Surrogate-model predictions for materials that may not exist (not first-principles results)

Formula  Space group  System  Method  Remark  Result
YTaO4 (−111) (M′-fergusonite structure) covered by Al3Sc (111)  -  -  ML-r2SCAN+rVV10 with HSE06 band edges  -  Schottky barrier height for electrons 1.31 eV
amorphous Al0.47Si0.4Sc0.13O1.7  -  -  ML-hybrid DFT (HSE06)  a learned potential made the glass  predicted band gap including tail states 5.59 eV
amorphous Zr0.37Ge0.34Ti0.29O2  -  -  ML-DFT (r2SCAN)  a learned potential made the glass  static dielectric constant 16.8
Cs4CuAgTe3As3  C2/m  -  ML-r2SCAN+rVV10  -  E_f -0.64 eV/atom
face-centered cubic Au  -  dilute Al dopant  ML-DFT (r2SCAN)  -  solution energy relative to the elemental solute -0.82 eV
silver aluminum oxide AgAlO2  #194  phosphorus-for-oxygen substitution  ML-r2SCAN with HSE06 band edges  further charges may be stable  (-1/0) CTL above the VBM 2.04 eV
amorphous Sr73Zr27 oxynitride with 15% N  -  -  ML-r2SCAN with HSE06's shift  a learned potential made the glass; this method failed a lab check  predicted band gap energy by the Tauc method 3.41 eV
CaCuSF  P4/nmm  Nd on Ca's site  ML-DD-RSH-CAM  further charges may be stable; 4f levels left out  (0/+1) CTL above the VBM 3.38 eV
Pb3Ca on an Al2O3 substrate, with 4.5 interfacial O atoms per nm²  -  -  ML-DFT (r2SCAN)  a learned potential made the glass; this method failed a lab check  gate electrode EWF 4.36 eV
TiN  R3m  -  ML-DFT (r2SCAN)  -  resistivity ρ at 300 K 37.9 μΩ-cm
YPt3/InAlAs2 (001)  -  -  ML-r2SCAN with HSE06 band edges  this method failed a lab check  Schottky barrier height for electrons 0.52 eV
tin bismuth selenide SnBi8Se  #160  -  ML-r2SCAN+rVV10  -  predicted band gap 0.00 eV